Estimated by a model fitted to DFT

At the estimated r2SCAN+rVV10 level, Pt(001) on brookite-structured TiO2(001) (remark: this method failed a lab check: a work of adhesion's change between two substrates) shows a reversible work per unit area to separate the interface into two free surfaces of 1.29 J m⁻².
At the estimated r2SCAN+rVV10 level, rhombohedral B6P(10-11) covered by TiSi2(010) (Cmcm) (remark: this method failed a lab check: work of separation) shows a work per unit area to separate the interface into two free surfaces of 3.2 J m⁻².
According to estimated r2SCAN+rVV10, tetragonal TaMoN(001) covered by monoclinic Nb6C5(021) has a work per unit area to separate the interface into two free surfaces of 1.96 J m⁻².
At the estimated r2SCAN+rVV10 level, Ce(001) on TiAl-ended Ti3AlC(001) (antiperovskite structure) (remark: this method has passed no lab check, and failed one on pairs that react) shows a reversible work per unit area to separate the interface into two free surfaces of 2.4 J m⁻².
According to estimated r2SCAN+rVV10, P42/mnm RuO2(101) on Imm2 Cu2GeTe3(010) has a work per unit area to separate the interface into two free surfaces of 0.69 J m⁻².
According to estimated r2SCAN+rVV10, orthorhombic Zn2SnO4(100) [spinel (110)] covered by rhombohedral PdCoO2(01-12) (remark: this method failed a lab check: work of separation) has a work per unit area to separate the interface into two free surfaces of 1.43 J m⁻².
At the estimated r2SCAN+rVV10 level, tetragonal Ca4As2O(001) covered by cubic RuAl(110) (remark: this method failed a lab check: work of separation) shows a work per unit area to separate the interface into two free surfaces of 1.45 J m⁻².
According to estimated r2SCAN+rVV10, orthorhombic Nb2C(100) covered by C40 NbGe2(10-11) has a work per unit area to separate the interface into two free surfaces of 3.53 J m⁻².
At the estimated r2SCAN+rVV10 level, perovskite YCrO3(100) covered by cubic AlSb(110) shows a work per unit area to separate the interface into two free surfaces of 1.3 J m⁻².
According to estimated r2SCAN+rVV10, I4/mmm Rb2HgO2(001) on Pa-3 RuS2(100) has a work per unit area to separate the interface into two free surfaces of 0.31 J m⁻².
According to estimated r2SCAN+rVV10, tetragonal XeIF7(001) covered by orthorhombic V6Si5(010) (remark: this method failed a lab check: work of separation) has a work per unit area to separate the interface into two free surfaces of 2.25 J m⁻².
At the estimated r2SCAN+rVV10 level, orthorhombic NiFe2O4(100) [spinel (110)] covered by cubic MgAg(110) (remark: this method failed a lab check: work of separation) shows a work per unit area to separate the interface into two free surfaces of 2.05 J m⁻².